Machine-learning estimates, not calculations

{"formula": "Pt₂B(0001) on an AlPO₄(0001) substrate", "xc": "surrogate r2SCAN+rVV10", "remark": "this method failed a lab check: work of separation", "separation work [J/m^2]": 1.21}
{"formula": "Fd-3m CoCr2O4(100) on F-43m InP(100)", "xc": "surrogate r2SCAN+rVV10", "separation work [J/m^2]": 2.32}
{"formula": "SnSe(100) [Pnma] on a SrIn₂P₂(101̄0) substrate", "xc": "surrogate r2SCAN+rVV10", "separation work [J/m^2]": 0.45}
{"formula": "Mo₂C(101) on a V₃Sb(111) substrate", "xc": "surrogate r2SCAN+rVV10", "separation work [J/m^2]": 5.18}
{"formula": "Y₂C(0001) on a MnGa(001) substrate", "xc": "surrogate r2SCAN+rVV10", "separation work [J/m^2]": 2.68}
{"formula": "Zr₅Al₃C(101̄0) on a NbPd₃(001) substrate", "xc": "surrogate r2SCAN+rVV10", "separation work [J/m^2]": 4.44}
{"formula": "Al(100) on a LiCl(100) substrate", "xc": "surrogate r2SCAN+rVV10", "remark": "this method failed a lab check: work of separation", "separation work [J/m^2]": 0.25}
{"formula": "NbO(100) on a K₂Te(111) substrate", "xc": "surrogate r2SCAN+rVV10", "remark": "this method failed a lab check: work of separation", "separation work [J/m^2]": 0.46}